# Surrogate-model predictions for materials that may not exist

| compound | space group | case | theory | remark | result |
|---|---|---|---|---|---|
| HfTe2(0001)/AlN(11-20) | - | - | ML-r2SCAN+rVV10 with HSE06 band edges | this method failed a lab check | electron barrier 3.8 eV |
| Lu4Ta12O35Se | Cm | - | ML-HSE06 | - | estimated band gap 2.8 eV |
| Tm2Ti3Sn9O14 | P2/m | - | ML-r2SCAN+rVV10 | - | bulk modulus 81 GPa |
| Fr2SnCl6 | Pc | (230) surface, from the bulk band edges | ML-r2SCAN+rVV10 | - | ionization potential 7.2 eV |
| SrMgNb4O12 | P1 | - | ML-r2SCAN+U | - | estimated band gap 3.0 eV |
| Cu9Cd3O16 | P-4 | - | ML-r2SCAN+U | without LO-TO splitting | highest zone-center phonon 678 cm-1 |
| ScAs(100)/Bi2Te3(0001) | - | - | ML-r2SCAN+rVV10 with HSE06 band edges | this method failed a lab check | electron barrier -0.7 eV |
| Sc6SeO12 | I-4 | - | ML-r²SCAN | - | mean lattice thermal conductivity with one isotope of each element at 300 K by the Boltzmann equation in r2SCAN 5 W/(m K) |
| TlLu(CO3)2 | C2/c | - | ML-r²SCAN | - | static dielectric constant 12 |
| Zr2NiPt2Zn | Amm2 | (011) slab | ML-LDA | - | surface energy 2.0 J/m2 |
| Ti4Fe3Co | Im-3m | (111) slab | ML-r²SCAN | - | surface energy 2.7 J/m2 |
| ordered GeZr0.75Ti0.25O3 | I4mm | vacancy-mediated germanium self-diffusion, ion charge: 2, path: the easiest | ML-HSE06 on a learned potential's paths | - | migration barrier 1.6 eV |
| Sc2GaPdAs2 | P-6m2 | - | ML-r²SCAN | - | shear modulus 41 GPa |
| LiCaMgAlS4 | Pc | - | ML-r²SCAN | - | shear modulus 19 GPa |
| amorphous 72.6ZrO2·22.1PbO·5.3Sc2O3 | - | - | ML-r²SCAN | a learned potential made the glass | static dielectric constant 24 |
| ordered GaSb0.75P0.25 | I-42m | H_i center, growth conditions most conducive to defect formation | ML-r2SCAN+rVV10 with HSE06 band edges | further charges may be stable | formation energy with Fermi level in mid gap 1.9 eV |